PdSe2 (001) [Pbca]/CaO (100) [Fm-3m] heterojunction / ML-r²SCAN+rVV10 with HSE06 band edges / valence offset (film less substrate) 0.7 eV
crystalline Re3Zn in contact with amorphous Al2O3 / ML-r2SCAN (remark: a learned potential made the glass) / unrelaxed work of separation 1.6 J/m²
RbPaWO6 (Imma) / ML-r²SCAN+U / electron effective mass 1.4 m_e
Ba2O(O2) (P63/mmc), neutral O vacancy, O-rich / ML-r2SCAN / formation energy 0.7 eV
Be3Sb in contact with amorphous Al2O3 / ML-r2SCAN (remark: a learned potential made the glass; this method failed a lab check) / effective work function 3.6 eV
NaLi3CrSbO6 (C2), for T = 300 K / ML-r²SCAN+U / isotopically pure lattice thermal conductivity 6 W/(m K)
Co3SeS2I3 (Pmmn) / ML-HSE06 / predicted band gap 0.2 eV
FeScSe3 (P21/m), Fe_Se defect / ML-r²SCAN with HSE06 band edges (remark: further charges may be stable) / transition level above valence band (+1/0) 0.8 eV
Ni (111) on top of Zr-ended Zr2SnC (0001) / ML-r²SCAN+rVV10 (remark: this method failed a lab check) / work of separation 4.8 J/m²
K2CoU3O11 (R-3c) / ML-r²SCAN+U (remark: without LO-TO splitting) / highest zone-center phonon 803 cm-1
P63/mmc Zr(0001) on C2/m Ga2O3(100) / ML-r²SCAN+rVV10 with HSE06 band edges (remark: this method failed a lab check) / electron barrier 0.0 eV
ZrMoWO6 (P3m1) / ML-r²SCAN+rVV10 / hole mass 2.7 m_e
Na11Zr24N36 (Cm) / ML-PBEsol / predicted band gap 0.0 eV
Na2W2O7 (100) surface (Pnma) / ML-r2SCAN / surface energy 0.6 J/m2
BeSiB2As4 (I-4), H_i defect / an ML model of the study of a defect (r²SCAN, against HSE06's band edges) (remark: further charges may be stable) / defect's formation energy in mid-gap, under the growth that favours it 2.4 eV
Rb2LiTiF6 (Immm) / ML-HSE06 / predicted band gap 3.2 eV